Approximate values from a learned model for known or invented materials

When melt-quenched amorphous AlSiMgTaOx (Al:Si:Mg:Ta = 37:28:23:12) is calculated with ML-r²SCAN (remark: a learned potential made the glass), the predicted electronic gap counting tail states is 4.13 eV.